{"formula": "K8AlBN4Cl2", "sg": "P-1", "xc": "ML-hybrid DFT (HSE06)", "predicted band gap [eV]": 2.0}
{"formula": "AgMg(110) on KBr(001) (rock salt structure)", "xc": "ML-r2SCAN+rVV10", "remark": "this method failed a lab check", "work of separation [J/m²]": 0.3}